Machine-learning estimates, not calculations

Within estimated r2SCAN+rVV10, CoPt(001) [P4/mmm]/AuSn(10$\bar{1}$1) [P6$_3$/mmc] is found to have an ideal work of separation of 3.26 J m-2.